A fitted model's guesses for materials that may not exist (not calculations)

[ML-r2SCAN with HSE06 band edges] NaCuZrS3 (Cmcm, No. 63), Sr_Na, in the growth environment that most promotes this defect (remark: further charges may be stable): formation energy with Fermi level in mid gap = 0.19 eV
[ML-r2SCAN with HSE06 band edges] Ca5Si2N6 (C2/m, No. 12), La_Ca, in the growth environment that most promotes this defect (remark: further charges may be stable): formation energy with Fermi level in mid gap = 0.10 eV
[ML-r2SCAN with HSE06 band edges] YPO4 (I4_1/amd, No. 141), Zr_Y, in the growth environment that most promotes this defect (remark: further charges may be stable): formation energy with Fermi level in mid gap = 0.30 eV
[ML-r2SCAN+rVV10 with HSE06 band edges] tetragonal BaSnF4, In_Sn, in the growth environment that most promotes this defect (remark: further charges may be stable): formation energy with Fermi level in mid gap = 0.74 eV
[ML-r2SCAN with HSE06 band edges] BaBeP2O7 (P-1, No. 2), N_O, in the growth environment that most promotes this defect (remark: further charges may be stable): formation energy with Fermi level in mid gap = 0.99 eV
[ML-r2SCAN with HSE06 band edges] HfO2 (P2_1/c, No. 14), Sr_O, in the growth environment that most promotes this defect (remark: further charges may be stable): formation energy with Fermi level in mid gap = 2.95 eV
[ML-r2SCAN+rVV10 with HSE06 band edges] RbGaSe3 (R-3, No. 148), Se_Rb, in the growth environment that most promotes this defect (remark: further charges may be stable): formation energy with Fermi level in mid gap = 0.79 eV
[an ML model of the study of a defect (r2SCAN, against HSE06's band edges, with one trapped carrier's self-interaction removed)] BaSiS3 (Pnma), K on Ba's site (remark: further charges may be stable): defect's formation energy in mid-gap, under the growth that favours it = -0.32 eV
[ML-r2SCAN+rVV10 with HSE06 band edges] ordered Hg0.75Cd0.25S (I-42m, No. 121), Li_Cd, in the growth environment that most promotes this defect (remark: further charges may be stable): formation energy with Fermi level in mid gap = 0.43 eV
[an ML model of the study of a defect (r2SCAN+rVV10, against HSE06's band edges)] AgGaTeS (Cc, No. 9), Si_Ga (remark: further charges may be stable): defect's formation energy in mid-gap, under the growth that favours it = 0.69 eV
[ML-r2SCAN with HSE06 band edges] Li3Zn2SbO6 (C2/m, No. 12), Dy_Li, in the growth environment that most promotes this defect (remark: further charges may be stable): formation energy with Fermi level in mid gap = 0.67 eV
[ML-r2SCAN+rVV10 with HSE06 band edges] AgHg2AlTe4 (I-42m, No. 121), Sr_Ag, in the growth environment that most promotes this defect (remark: further charges may be stable): formation energy with Fermi level in mid gap = 1.20 eV
[ML-r2SCAN with HSE06 band edges] Bi2O3 (Pccn, No. 56), Tl_Bi, in the growth environment that most promotes this defect (remark: further charges may be stable): formation energy with Fermi level in mid gap = 0.94 eV
[ML-r2SCAN+rVV10 with HSE06 band edges] Cs2CaThS4 (P2/m, No. 10), V_Cs, in the growth environment that most promotes this defect (remark: further charges may be stable): formation energy with Fermi level in mid gap = 0.13 eV
[ML-r2SCAN with HSE06 band edges] ordered Hf0.5Ti0.5O2 (P2/c, No. 13), Nb_Ti, in the growth environment that most promotes this defect (remark: further charges may be stable): formation energy with Fermi level in mid gap = -0.38 eV
[ML-r2SCAN with HSE06 band edges] AgZnSbS4 (Pna21), Zn on S's site, in the growth that favours it most (remark: further charges may be stable): formation energy with Fermi level in mid gap = 2.54 eV
[ML-r2SCAN with HSE06 band edges] TeO2 (Fdd2), F on O's site, in the growth that favours it most (remark: further charges may be stable): formation energy with Fermi level in mid gap = 0.48 eV
[ML-r2SCAN+rVV10 with HSE06 band edges] ClOSc (Pmmn, orthorhombic), substitutional Sm on the Sc site, in the growth that favours it most (remark: further charges may be stable): formation energy with Fermi level in mid gap = 0.78 eV
[ML-r2SCAN+rVV10 with HSE06 band edges] CsTeSe3 (P2_1/c, No. 14), Si_Se, in the growth environment that most promotes this defect (remark: further charges may be stable): formation energy with Fermi level in mid gap = 2.44 eV
[an ML model of the study of a defect (r2SCAN, against HSE06's band edges)] Ga2O3 (C2/m, No. 12), H_i (remark: further charges may be stable): defect's formation energy in mid-gap, under the growth that favours it = -0.04 eV
[ML-r2SCAN with HSE06 band edges] Ba2SrWO6 (R-3, No. 148), Cl_O, in the growth environment that most promotes this defect (remark: further charges may be stable): formation energy with Fermi level in mid gap = 0.49 eV
[an ML model of the study of a defect (r2SCAN+rVV10, against HSE06's band edges)] Ag2CdSnSe2Te2 (C2, No. 5), Ge_Te (remark: further charges may be stable): defect's formation energy in mid-gap, under the growth that favours it = 1.95 eV
[an ML model of the study of a defect (r2SCAN+rVV10, against HSE06's band edges, with one trapped carrier's self-interaction removed)] NaDySe2 (R-3m, No. 166), Ru_Se (remark: further charges may be stable): defect's formation energy in mid-gap, under the growth that favours it = 2.74 eV
[ML-r2SCAN with HSE06 band edges] NaUO2(AsO4) (P-1, No. 2), Cl_O, in the growth environment that most promotes this defect (remark: further charges may be stable): formation energy with Fermi level in mid gap = 0.88 eV